Properties predicted by machine learning for real and hypothetical materials (not first-principles results):

ML-DFT (r2SCAN) predicts that Si as a dilute alloying solute in copper (Cu) has a dissolution energy from the elemental solute of -0.2 eV.